Output of a DFT surrogate for known or invented materials:

With ML-DFT (r2SCAN), we obtain for potassium copper fluoride (K6CuF8) in I4/mmm, #139 an electron effective mass m* of 22.2 m_0.
With ML-DFT (r2SCAN), we obtain for Th3Sb2N2 in P6_3/mcm, #193 an electron effective mass m* of 0.36 m_0.